Output of a DFT surrogate for known or invented materials (not simulated directly).

| formula | symmetry | case | functional | remark | result |
|---|---|---|---|---|---|
| K3Bi(AsO4)2 | P-3m1, No. 164 | - | ML-r2SCAN | - | electron effective mass 0.5 electron masses |
| Li3SBr | Cmcm, No. 63 | - | ML-r2SCAN | - | electronic permittivity by r2SCAN 3.3 |
| tetragonal InGaAs2 (100) [zincblende (110)]/orthorhombic GeSe (100) interface | - | - | ML-r²SCAN+rVV10 with HSE06 band edges | - | valence offset (film less substrate) 0.1 eV |
| La2Pd8As | Amm2, No. 38 | - | ML-r2SCAN | - | predicted band gap 0.0 eV |
| orthorhombic YSi (010) on an orthorhombic Si2N2O (010) substrate | - | - | ML-r²SCAN+rVV10 | this method failed a lab check | work of separation 2.4 J/m² |
| MgIn2HfO6 | R3, No. 146 | - | ML-r²SCAN0 | - | predicted band gap 5.6 eV |
| ScZn12/ZnO (000-1) interface | - | - | ML-r²SCAN with HSE06 band edges | this method failed a lab check | electron barrier 0.1 eV |
| Cr3Ti4(PO4)6 | P-1, No. 2 | - | ML-DD-r²SCANH with spin-orbit coupling | - | predicted band gap 3.1 eV |
| BaScHf2N4 | R-3m | neutral N vacancy, N-rich | ML-r2SCAN | - | formation energy 4.0 eV |
| CoSi/β-Ga2O3 (001) interface | - | - | ML-r2SCAN | - | interface energy 1.8 J/m² |
| BaSr6Mg6 | Immm, No. 71 | - | ML-r2SCAN | - | plasma frequency 2.8 eV |
| Mg15Ti16NbO48 | P1, No. 1 | - | ML-r2SCAN | - | formation energy -3.2 eV per atom |